Neural-network predictions for possibly hypothetical materials (not first-principles results).

orthorhombic Ga5In4Si [Cmcm] was studied in ML-r2SCAN, where its resistivity times mean free path along best axis equals 9.9 ×10⁻¹⁶ Ω m².

Within ML-r2SCAN, monoclinic GdNbO4 [C2/m] is found to have a vibrational free energy (200 K) of 51.7 meV/atom.